According to ML-PBEsol with spin–orbit coupling, Zr<sub>6</sub>Mo<sub>10</sub>Pt<sub>3</sub>C<sub>13</sub> [Cm, monoclinic] has an intrinsic resistivity at 300 K of 99 μΩ-cm.

According to ML-DFT-HSE06, V<sub>Sn</sub> in RuSn<sub>4</sub>P<sub>4</sub> [P1, triclinic] (remark: further charges may be stable) has a (0/+1) level relative to the valence band maximum of 0.41 eV.

At the ML-DFT-HSE06 level, Ba2Au3Sn6 [P-62m] shows a predicted electronic band gap of 0.00 eV.

According to ML-r²SCAN+rVV10, K<sub>3</sub>As<sub>5</sub>O<sub>14</sub> [P-1, triclinic] (temperature: 300) has an average LTC at room temperature excluding isotope scattering, from r2SCAN Boltzmann transport calculations of 0.91 W/mK.

According to ML-DFT-r2SCAN, neutral V<sub>C</sub> in LaHf<sub>4</sub>C<sub>6</sub> [Cmcm, orthorhombic] (C-rich limit) has a formation enthalpy of 0.34 eV.

At the ML-DFT-r2SCAN level, ScTi<sub>4</sub> [I4/m, tetragonal] shows a free-carrier plasma frequency of 2.76 eV.

According to ML-r²SCAN+U+rVV10, Sb6AsP3O18 [P4/mmm] has an effective mass of a hole (m*<sub>h</sub>) of 1.96 mₑ.

According to ML-r²SCAN+rVV10 with HSE06 band edges, a CuZn(110) coating on TiO<sub>2</sub>(101) (anatase type) has an n-type SBH of 0.16 eV.

According to ML-DFT-r2SCAN, Nd<sub>3</sub>BeCrS<sub>7</sub> [P6<sub>3</sub>, hexagonal] (remark: 4f levels left out) has a predicted electronic band gap of 1.44 eV.

At the ML-r²SCAN+rVV10 with HSE06 band edges level, monolayer MoSe2 on TiTe2 (remark: this method failed a lab check) shows an n-type SBH of 1.15 eV.

At the ML model of the study of adsorption in HSE06+D4 (starting from r²SCAN's structures) level, the (112) surface of Ti4VN5 [C2/m] shows a HSE06-D4 E<sub>ad</sub> of S of -1.28 eV.

According to ML-r²SCAN+U and HSE06, CaLa2VO6 [R-3] has a low-frequency dielectric constant of 40.7.

At the ML-r²SCAN+rVV10 level, Mg2ZnTe3 [P63] shows a predicted electronic band gap of 2.60 eV.

According to ML-r²SCAN with HSE06 band edges, S vacancy in CaMnSiS4 [C2/c] (in the growth that favours it most) (remark: further charges may be stable) has a formation energy for E<sub>F</sub> in the middle of the band gap of 1.93 eV.

According to ML-r²SCAN+rVV10, C<sub>10</sub>H<sub>9</sub>ClO<sub>2</sub> [P-1, triclinic] has an electron band mass of 6.3 mₑ.

At the ML-DFT-r2SCAN level, Mg<sub>2</sub>SnGeP<sub>4</sub> [I-4, tetragonal] shows an average LTC at room temperature excluding isotope scattering, from r2SCAN Boltzmann transport calculations of 19.8 W/mK.

At the ML-DFT-r2SCAN level, CaAgSnSbO6 [R-3] shows a r2SCAN electronic dielectric constant of 3.77.

At the ML-DFT-r2SCAN level, La<sub>4</sub>Ru<sub>11</sub>Rh<sub>4</sub>GeAs<sub>48</sub> [R-3, rhombohedral] shows a ΔE<sub>f</sub> of -0.55 eV atom⁻¹.

At the ML-DFT-r2SCAN level, MgCoGa5 [P4/mmm] shows a compression modulus of 84 GPa.

According to ML-r²SCAN+rVV10 with HSE06 band edges, the Y(0001)/single-layer GaTe junction (remark: this method failed a lab check) has an n-type SBH of 1.00 eV.

At the ML-DFT-r2SCAN level, La<sub>8</sub>AgSn<sub>2</sub> [C2/m, monoclinic] shows a compression modulus of 38.0 GPa.

According to ML-DFT-r2SCAN, Hf<sub>2</sub>Cu<sub>3</sub>Au [P4mm, tetragonal] has a compression modulus of 154 GPa.

According to ML-DFT-HSE06, Cd on Pt's site in Ba3CdPtO6 [R-3c] (remark: further charges may be stable) has a (−1/0) level relative to the valence band maximum of 0.58 eV.

According to ML-DFT-r2SCAN, amorphous Si<sub>0.62</sub>Al<sub>0.25</sub>Ti<sub>0.13</sub>O<sub>1.318</sub>N<sub>0.372</sub> (remark: a learned potential made the glass) has a formation energy of -2.51 eV atom⁻¹.

At the ML-r²SCAN with HSE06's shift level, amorphous Sb<sub>23</sub>Te<sub>46</sub>Se<sub>31</sub> (remark: a learned potential made the glass; this method failed a lab check) shows a predicted optical gap E<sub>opt</sub> from Tauc extrapolation of 0.70 eV.

At the ML-r²SCAN+rVV10 level, Ca<sub>3</sub>ZrTe<sub>2</sub>N<sub>2</sub> [Pmn2<sub>1</sub>, orthorhombic] shows an electron band mass of 0.86 mₑ.

At the ML-DFT-r2SCAN level, Mg<sub>3</sub>Ga<sub>4</sub>Bi [Pmmm, orthorhombic] shows a predicted electronic band gap of 0.00 eV.

At the ML-DFT-r2SCAN level, amorphous Al54Ba46 oxynitride with 42% N (remark: a learned potential made the glass) shows a total dielectric constant (electronic + ionic) of 14.3.

According to ML-DFT-r2SCAN, the (015) facet of Pd<sub>4</sub>Ag<sub>3</sub>Hg [Amm2, orthorhombic] has an electron work function of 4.70 eV.

At the ML-DFT-r2SCAN level, neutral V<sub>N</sub> in MgTi<sub>4</sub>N<sub>6</sub> [Cmmm, orthorhombic] (N-rich limit) shows a formation enthalpy of 1.11 eV.

According to ML-r²SCAN+U, ScNiSnMo<sub>2</sub>O<sub>10</sub> [R3, rhombohedral] has a predicted electronic band gap of 1.26 eV.

At the ML-DFT-r2SCAN level, Si<sub>2</sub>NiPd<sub>2</sub>Au<sub>4</sub> [Cc, monoclinic] shows a predicted electronic band gap of 0.00 eV.